These calculated values have been blurred a little, so none is exact

approximate HSE06 run on wurtzite AlN in P63mc, Ge on Al's site next to a vacancy of N finished: binding energy (positive if they attract) (between neutral defects) = 2.59 eV
approximate HSE06 run on theta-Al2O3 in C2/m, (Mg_Al + V_Al) complex (remark: Mg_Al–v_Al can rearrange into a lower defect) finished: binding energy (positive if they attract) (between neutral defects) = 0.65 eV